Machine-learned estimates follow: all values approximate what the named method would give, and none is a calculation or measurement. Some random noise has been added.

What does estimated hybrid DFT (HSE06) give for the pair dissociation energy (energy needed to split the neutral pair into isolated neutral defects) of the 1NN complex of one bismuth atom in place of a host S atom with the oxygen adatom in monolayer WS<sub>2</sub>? 0.5 eV.
The estimated hybrid DFT (HSE06) number for the E_bind (isolated defects minus complex) for neutral defects of the complex formed by a chromium interstitial defect and a vanadium substitutional on tungsten in 2H-tungsten(IV) sulfide is 1.79 eV.
The estimated hybrid DFT (HSE06) number for the binding energy E_b (neutral defects, positive means attraction) of Si(N)-W(i) in c-boron nitride is about 4.5 eV.
We report the estimated hybrid DFT (HSE06) overall cluster binding energy (all species neutral, positive when more stable than the fully separated parts) for a dopant-vacancy complex of composition Be2SV in diamond cubic Si as about 6.0 eV.
Estimated DFT (r2SCAN) | In (101) bonded to C-terminated WC (0001) with boron at 1.14 monolayer coverage in between (remark: not checked against measurements) | relaxed separation energy per unit area | 0.92 J/m²
With the estimated r2SCAN+rVV10 functional, the relaxed separation work for the interface between Co (0001) and β-gallia-structured Ga<sub>2</sub>O<sub>3</sub> (100) containing sulfur at an areal density of 3.8 nm^-2 (remark: this method failed a lab check: a work of adhesion's change between two substrates) works out to 0.32 J/m².
Estimated separation energy per unit area (after relaxation, impurity kept on the side that minimizes the energy) for Na (110) on SrF<sub>2</sub> (111) with magnesium at 5.6 atoms per nm² between them (remark: this method failed a lab check: a work of adhesion's change between two substrates) (estimated r2SCAN+rVV10): 0.5 J/m².
The best-site segregation energy obtained with estimated DFT (r2SCAN) for one scandium atom in an interstitial position at the buried interface of Zr<sub>5</sub>Ge<sub>3</sub>-covered Si (001) (remark: an idealized interface) is -3.2 eV.
We report the estimated DFT (r2SCAN) interfacial segregation energy for selenium substituting for Si where Na (bcc) meets Si (001) (remark: an idealized interface) as -3.7 eV.
Within the estimated hybrid DFT (HSE06) approximation, the pairing energy (neutral pair from neutral constituents, energy released on pairing) for the Fe_i–Pd_i complex in zinc-blende Si0.5Ge0.5 (modeled as an ordered alloy) takes the value 1.1 eV.
We consider the defect in diamond-cubic germanium made by adding interstitial cobalt to a vacancy with three Al on neighbouring lattice sites, for which the estimated hybrid DFT (HSE06) trapping energy (energy released when the neutral cluster binds one more neutral interstitial) is 2.3 eV.
Estimated interface segregation energy (lowest-energy interface site minus semiconductor bulk site) for a single sulfur atom replacing Si at the junction of NiGa and SiGe (001) (remark: an idealized interface) (estimated DFT (r2SCAN)): -1.70 eV.
In estimated DFT (r2SCAN), the relaxed work of separation (impurity left on the energetically preferred surface) associated with Cu<sub>2</sub>O (111) coated with Cu (111), with sulfur impurities at 1.4e15 cm⁻² at the boundary (remark: not checked against measurements) is 0.3 J/m².
Using estimated hybrid DFT (HSE06), we find that the association energy (neutral pair from neutral constituents, > 0 is attractive) for the In-S pair (In_Ge–S_Ge) in zinc-blende Si0.5Ge0.5 (alloy in an ordered configuration) is 1.5 eV.
For PtCoO<sub>2</sub> (11-20) covered first with an amount of fluorine equivalent to 1.25 ML and then with Tl (0001) (remark: not checked against measurements), the relaxed work of adhesion expected from estimated DFT (r2SCAN) is about 1.0 J/m².
